Machine-learning estimates, not calculations

compound & case & method & remark & +5/+3 level, VBM-referenced [eV] \\
\hline
monoclinic HfO2 & O interstitial and substitutional P on the O site on neighbouring sites & surrogate HSE06 & shallow levels aren't counted & 1.44 \\